Output of a DFT surrogate for known or invented materials (not simulated directly).

Task: estimate the ML-r²SCAN+U result for YMg2ScV2O8 in P-1, triclinic.
Answer: predicted Eg^dir 1.4 eV

Q: What does ML-hybrid DFT (HSE06) give for Sr6Ag(CN2)2N3 in P-1, triclinic?
A: The predicted Eg^dir is 2.2 eV.

Q: What does ML-hybrid DFT (HSE06) give for ScAl3SiC4 in P3m1, trigonal?
A: The predicted Eg^dir is 2.3 eV.

Task: estimate the ML-r²SCAN+rVV10 result for C16H18N4Na2O12As2 in P-1, triclinic.
Answer: predicted Eg^dir 2.6 eV

Task: estimate the ML-r²SCAN+rVV10 result for In2Ga4S9 in P-4n2, tetragonal.
Answer: predicted Eg^dir 1.9 eV

Task: estimate the ML-DFT (r2SCAN) result for Sr4Cu(SO4)2(OH)6 in P-1.
Answer: predicted Eg^dir 1.9 eV

Task: estimate the ML-HSEsol result for InAl2N3 in Pnnm.
Answer: predicted Eg^dir 3.3 eV

Task: estimate the ML-DFT (r2SCAN) result for CrFe2O6 in Pnma, orthorhombic.
Answer: predicted Eg^dir 1.0 eV

Q: What does ML-r²SCAN+rVV10 give for SbH3Br9OF21 in P-1?
A: The predicted Eg^dir is 2.2 eV.

Task: estimate the ML-hybrid DFT (HSE06) result for PrBi2O4Cl in P-1 (remark: 4f levels left out).
Answer: predicted Eg^dir 3.3 eV

Q: What does ML-BEEF-vdW give for YRhO3 in Pnma, orthorhombic?
A: The predicted Eg^dir is 1.0 eV.

Q: What does ML-r²SCAN+rVV10 give for SrSnP2Se8 in P-3?
A: The predicted Eg^dir is 0.5 eV.

Task: estimate the ML-DFT (r2SCAN) result for BaYO(BO3) in P-6, hexagonal.
Answer: predicted Eg^dir 4.2 eV

Task: estimate the ML-DFT (r2SCAN) result for K12Mg8SnS12 in Im-3, cubic.
Answer: predicted Eg^dir 2.2 eV

Q: What does ML-hybrid DFT (HSE06) give for CrSnRuO6 in P42nm?
A: The predicted Eg^dir is 1.6 eV.

Task: estimate the ML-r²SCAN+U result for BaAm2CuO5 in P4/mbm.
Answer: predicted Eg^dir 0.4 eV

Task: estimate the ML-r²SCAN+rVV10 result for CsIn2Ag3TeSe7 in C2, monoclinic.
Answer: predicted Eg^dir 1.2 eV

Task: estimate the ML-r²SCAN+rVV10 result for Cd5SeS4 in P2_1, monoclinic.
Answer: predicted Eg^dir 1.4 eV

Task: estimate the ML-hybrid DFT (HSE06) result for bismuth niobate in C2/c, monoclinic.
Answer: predicted Eg^dir 3.9 eV

Task: estimate the ML-DFT (r2SCAN) result for Li2TaSbO6 in R3, rhombohedral.
Answer: predicted Eg^dir 4.2 eV

Q: What does ML-DFT (r2SCAN) give for Sm2MoSiO8 in P2_1/c, monoclinic (remark: 4f levels left out)?
A: The predicted Eg^dir is 3.2 eV.

Task: estimate the ML-DFT (r2SCAN) result for TeO3 in Fd-3m.
Answer: predicted Eg^dir 1.7 eV

Task: estimate the ML-DFT (r2SCAN) result for TlV2PO8 in Pnma, orthorhombic.
Answer: predicted Eg^dir 3.0 eV

Q: What does ML-hybrid DFT (HSE06) give for Bi3Ga5O12 in Ia-3d, cubic?
A: The predicted Eg^dir is 4.5 eV.

Task: estimate the ML-r²SCAN+rVV10 result for C20H14F4O4 in P-1.
Answer: predicted Eg^dir 2.8 eV

Task: estimate the ML-r²SCAN+rVV10 result for SmHgW2O8 in P2_1/c, monoclinic (remark: 4f levels left out).
Answer: predicted Eg^dir 3.3 eV

Task: estimate the ML-GW (G0W0@r²SCAN) result for Mg6HfO8 in Fm-3m, cubic.
Answer: predicted Eg^dir 7.5 eV

Task: estimate the ML-hybrid DFT (HSE06) result for Ba19Li6Sb4O32 in R-3m, rhombohedral.
Answer: predicted Eg^dir 4.0 eV

Task: estimate the ML-hybrid DFT (HSE06) result for NH4CuWSe4 in P1, triclinic.
Answer: predicted Eg^dir 2.0 eV

Q: What does ML-hybrid DFT (HSE06) give for NdHfSbO6 in P312 (remark: 4f levels left out)?
A: The predicted Eg^dir is 5.4 eV.

Task: estimate the ML-hybrid DFT (HSE06) result for Ra5Sb2Te2 in P4/mmm.
Answer: predicted Eg^dir 1.1 eV

Q: What does ML-r²SCAN+U give for Lu2Co2O7 in Fd-3m, cubic?
A: The predicted Eg^dir is 1.1 eV.